Machine-learning estimates for real and hypothetical materials (not first-principles results)

With ML-r2SCAN, we obtain for a neutral Fe vacancy in Fe3Pd2Si4 (Cmcm) (Fe-rich) a defect formation energy of 0.78 eV.
With ML-r2SCAN, we obtain for a neutral N vacancy in Ti₂CdN (P6₃/mmc, No. 194) (N-rich) a defect formation energy of 4.95 eV.
With ML-r2SCAN, we obtain for a neutral Ni vacancy in TiCoNiGa (F4̄3m, No. 216) (Ni-rich) a defect formation energy of 1.10 eV.
Calculations on a neutral S vacancy in Cs4SnGeS6 (Cm) (S-rich) with ML-r²SCAN+rVV10 yield a defect formation energy of 1.28 eV.
Calculations on a neutral Pt vacancy in ScPtAl (Cmcm, No. 63) (Pt-rich) with ML-r2SCAN yield a defect formation energy of 3.60 eV.
Calculations on a neutral O vacancy in Ba₂Nb₂O₅N (I4̄m2, No. 119) (O-rich) with ML-r2SCAN yield a defect formation energy of 6.14 eV.
Calculations on a neutral O vacancy in In₂Ti₅O₁₁ (P2₁/m, No. 11) (O-rich) with ML-r2SCAN yield a defect formation energy of 4.98 eV.
Calculations on a neutral Ti vacancy in Ba3Ti2S7 (I4/mmm) (Ti-rich) with ML-r2SCAN yield a defect formation energy of 6.48 eV.
With ML-r2SCAN, we obtain for a neutral Y vacancy in SrY3Cu13Si11 (Pmmm) (Y-rich) a defect formation energy of 3.85 eV.
Calculations on a neutral O vacancy in VOSe (Pnma) (O-rich) with ML-r²SCAN+rVV10 yield a defect formation energy of 3.89 eV.
Calculations on a neutral Sc vacancy in ZnSc2 (Fm-3m) (Sc-rich) with ML-r2SCAN yield a defect formation energy of 1.66 eV.
Calculations on a neutral S vacancy in Na₂Al₂SnS₆ (C2/m, No. 12) (S-rich) with ML-r²SCAN+rVV10 yield a defect formation energy of 2.31 eV.